Estimates for ideal, clean interfaces

With ML-r2SCAN+rVV10, we obtain for P6422 TaSi2(0001) on Pm-3m PrMg(111) a work of separation W_sep of 2.6 J/m^2.
With ML-r2SCAN+rVV10, we obtain for Pnma LaGaO3(100) on Pnma YScO3(100) a work of separation W_sep of 3.1 J/m^2.
With ML-r2SCAN+rVV10, we obtain for the CuZn(110)/β-YF3-type YF3(111) interface (remark: this method failed a lab check: a work of adhesion's change between two substrates) a work of separation W_sep of 0.5 J/m^2.
Calculations on the Cs2TeCl6(110)/Cu2GeS3(010) interface with ML-r2SCAN+rVV10 yield a work of separation W_sep of 0.3 J/m^2.
Calculations on the MgAg(100)/SrHfO3(001) interface with ML-r2SCAN+rVV10 (remark: this method failed a lab check: work of separation) yield a work of separation W_sep of 1.3 J/m^2.
With ML-r2SCAN+rVV10, we obtain for the TaSb2(10-1)/Ti2N(111) interface a work of separation W_sep of 2.7 J/m^2.
Calculations on the Cu3Sn(100)/rhombohedral Al2O3(0001) interface with ML-r2SCAN+rVV10 (remark: this method failed a lab check: work of separation) yield a work of separation W_sep of 0.9 J/m^2.
With ML-r2SCAN+rVV10, we obtain for the NdZn(100)/NbP(001) interface a work of separation W_sep of 3.3 J/m^2.